Within ML-r2SCAN with HSE06 band edges, TaIr3 on AlGaN2(000-1) (remark: this method failed a lab check) is found to have an electron barrier of 2.10 eV.
the junction between GaAs and Al0.75In0.25Sb on InP(001) was studied in ML-HSE06+SOC (remark: this method failed a lab check), where its hole barrier from the first layer into the second equals -0.43 eV.
amorphous Se18Si22Te60 was studied in ML-r2SCAN+rVV10 (remark: a learned potential made the glass), where its Young's modulus equals 15.2 GPa.
Si10C9 (001) [C222, no. 21] (from the bulk band edges) was studied in ML-r²SCAN, where its ionization potential equals 5.42 eV.
the Fm-3m LaN (100)/Pm-3m SrTiO3 (110) interface was studied in ML-r2SCAN+rVV10 (remark: this method failed a lab check), where its work of separation equals 0.78 J/m².
Mg3Ir3Cu2B [P-62m] was studied in ML-r²SCAN, where its estimated band gap equals 0.00 eV.
KAlAs2O7 [P-1, no. 2] was studied in ML-r²SCAN, where its estimated band gap equals 4.24 eV.
Mg3Al2FeRh2Au4 [Cmcm, no. 63] was studied in ML-r²SCAN, where its resistivity at 300 K equals 18.0 μΩ cm.
AgMgGaF6 [C2/c, no. 15] was studied in ML-r²SCAN (remark: without LO-TO splitting), where its highest zone-center phonon frequency equals 557 cm⁻¹.
Within ML-HSE06+SOC, the junction between Ga0.1875Al0.8125Sb and AlSb0.6875As0.3125 on GaSb(110) (remark: this method failed a lab check) is found to have an electron barrier from the first layer into the second of -0.11 eV.
Within ML-r2SCAN+U, Ni3V2O8 [Pmna, no. 53] is found to have a bulk modulus of 136 GPa.
Within ML-r²SCAN, Pd deposited on a-HfSiO4 (remark: a learned potential made the glass) is found to have a unrelaxed work of separation of 0.70 J/m².
Within ML-r2SCAN+rVV10 with HSE06 band edges, interstitial H in Cs2CaMgSb2 [P-4m2] (remark: further charges may be stable) is found to have a transition level above valence band (+1/0) of 0.77 eV.
Within ML-r²SCAN, amorphous Y2O3-SiO2-SrO (37 mol% Y2O3 and 11 mol% SrO, balance SiO2) (remark: a learned potential made the glass) is found to have a static dielectric constant of 12.4.
The (10-10) surface of CaZn2Sb2 [P-3m1] was studied in ML-r2SCAN+rVV10, where its surface energy equals 0.68 J/m².
Within ML-r²SCAN, Bi2ZrTiO7 [P41, no. 76] is found to have a bulk modulus of 89 GPa.